Compound & Symmetry & Theory & Result \\
\hline
TcAs & I41md & ML-r2SCAN & imaginary dielectric function ε2 (interband only) at 3 eV 16.6 \\
Mg2Si2SO8 & R3m & ML-r2SCAN & predicted ∂Eg/∂(ln V) -2.13 eV \\